| Crystal | Theory | Remark | Result |
|---|---|---|---|
| Fm-3m Pd (100)/Pbam Bi2Al4O9 (010) interface | ML-r2SCAN+rVV10 with HSE06 band edges | this method failed a lab check | electron barrier 1.5 eV |
| amorphous Si50Y50 oxide | ML-r2SCAN meta-GGA | a learned potential made the glass | formation energy -3.4 eV/atom |